Surrogate-model predictions

formula & symmetry & case & functional & remark & result \\
\hline
m-HfO2 & - & nearest-neighbor pair of substitutional N on the O sublattice and a N_O substitution & ML-predicted HSE06 & - & binding energy when E_F lies at mid-gap -0.29 eV \\
2H-WSe2 & P63/mmc & Re replacing a W atom next to a Cu atom at an interstitial site & surrogate HSE06 & shallow levels aren't counted & +1/0 thermodynamic level (from VBM) 0.85 eV \\
rutile GeO2 & P42/mnm & Sc_Ge substitutional defect next to interstitial Na & ML-predicted HSE06 & - & binding energy associated with Sc_Ge(0) + Na_i(+1) → Sc_Ge–Na_i(+1) 0.31 eV \\
Hf0.5Zr0.5O2 in hafnia's polar orthorhombic form, with Hf and Zr in alternate (001) planes & - & Ga_Hf-La_Zr complex & ML-predicted HSE06 & shallow levels aren't counted & energy of the +2/+1 transition below the conduction band bottom 5.16 eV \\
baddeleyite (ZrO2) & - & interstitial H atom with substitutional Fe on the Zr site as its nearest neighbour & estimated HSE06 & - & charge-neutral pair binding energy 4.3 eV \\
cubic Sc2O3 & Ia-3 & Ca occupying one Sc site paired with a single Cl atom replacing O at nearest-neighbour distance & ML-HSE06 & shallow levels aren't counted & 0/-1 level, VBM-referenced 5.42 eV \\
orthorhombic Si2N2O & - & nearest-neighbour configuration of one Cr atom in an interstitial position and Be substituting for Si & ML-HSE06 & - & neutral-state association energy 6.13 eV \\
wurtzite AlN & - & first-neighbour pair formed by Si substituting for Al and Fe on the Al sublattice & estimated HSE06 & - & energy released by the reaction Fe_Al(0) + Si_Al(+1) → Fe_Al–Si_Al(+1) 0.04 eV \\
HfSiO4 & - & mobile interstitial P [+1], zircon-type & ML-estimated HSE06 & - & rate-limiting migration barrier 1.07 eV \\
diamond & - & N_i defect in the first coordination shell of the Be_C substitutional defect & ML-predicted HSE06 & shallow levels aren't counted & ε(-1/-2) measured down from the conduction band edge 0.22 eV \\
rock-salt MgO & - & 0 state of vacancy-mediated Ni_Mg (V_Mg partner) & ML-estimated r2SCAN & - & long-range migration barrier 2.64 eV \\
θ-Al2O3 & - & Li on the Al site paired with a Nb_Al substitution & estimated HSE06 & shallow levels aren't counted & E(-1/-2) − E_VBM 5.44 eV \\
4H-SiC & - & P on the C sublattice next to the Ga_C substitutional defect & surrogate HSE06 & - & neutral complex dissociation energy 2.32 eV \\
zinc-blende InP & - & B_In-F_P pair & surrogate HSE06 & - & binding energy at E_F = mid-gap 0.69 eV \\
Cu2O & Pn-3m & Mg_Cu-Ni_i complex & estimated HSE06 & - & binding energy, neutral complex from neutral partners 0.37 eV \\
TiO2 & - & mobile interstitial Ta with charge +2, rutile & ML-estimated r2SCAN & - & activation energy for migration 1.89 eV \\
cubic BAs & F-43m & nearest-neighbor pair of interstitial carbon and phosphorus at an arsenic site & ML-predicted HSE06 & shallow levels aren't counted & +2/0 charge-state transition energy above the VBM 0.1 eV \\
beta-Ga2O3 & C2/m & nearest-neighbor pair of interstitial Mn and Se on the O site & ML-predicted HSE06 & shallow levels aren't counted & thermodynamic +5/+3 level above the valence band 0.78 eV \\
silicon & - & Pd_Si-Pd_Si pair & estimated HSE06 & - & reaction energy gain for Pd_Si(+1) + Pd_Si(+1) → Pd_Si–Pd_Si(+2) 0.89 eV \\
LaAlO3 & R-3c & diffusing Mo interstitials [+3], rhombohedral & ML-predicted r2SCAN & - & hopping barrier for long-range diffusion 2.06 eV \\
InGaAs2 & - & Co interstitial, q = +2, ordered zinc-blende & estimated HSE06 & - & long-range migration barrier 0.56 eV \\
tetragonal SrTiO3 & - & As at a site normally held by Sr and Al at a site normally held by Ti on neighbouring sites & ML-predicted HSE06 & - & energy gain upon Al_Ti(-1) + As_Sr(-1) → Al_Ti–As_Sr(-2) 0.06 eV \\
h-BN & P63/mmc & one O atom in an interstitial position adjacent to La on the B sublattice & surrogate HSE06 & shallow levels aren't counted & ε(+2/+1) measured down from the conduction band edge 5.1 eV \\
bixbyite In2O3 & - & iron replacing an indium atom next to a Ti_In substitution & ML-HSE06 & shallow levels aren't counted & transition level below conduction band (+2/+1) 2.32 eV \\
zircon-type ZrSiO4 & - & Ca_Si-Ca_Zr complex & ML-HSE06 & - & pair binding energy (Ca_Si(0) + Ca_Zr(0) → Ca_Si–Ca_Zr(0)) 1.7 eV \\
zinc-blende GaAs & F-43m & Ga substituting for As directly beside one Lu atom in place of a host Ga atom & ML-estimated HSE06 & shallow levels aren't counted & ε(-1/-2) above the valence band maximum 0.91 eV \\
wurtzite GaN & P63mc & Te on N's site next to a vacancy of Ga & ML-estimated HSE06 & - & neutral complex dissociation energy 5.98 eV \\
α-quartz SiO2 & - & Ba on the Si site next to a F_i interstitial & ML-HSE06 & - & neutral-state association energy 2.43 eV \\
rutile SnO2 & - & nearest-neighbour pair of substitutional S on the O site and a single O vacancy & ML-predicted HSE06 & shallow levels aren't counted & +2/0 ionization level above the VBM 2.64 eV \\
ZnO & - & Sn on interstitial sites carrying total charge 0, wurtzite & ML-HSE06 & - & migration enthalpy 0.96 eV \\
beta-Si3N4 & P63/m & substitutional Fe on the Si site and P occupying one Si site side by side & ML-HSE06 & shallow levels aren't counted & transition level above valence band (0/-1) 3.15 eV \\
InGaZnO4 & P2/m & Ta_int carrying total charge +2, ordered crystalline & ML-HSE06 & - & migration energy 1.19 eV \\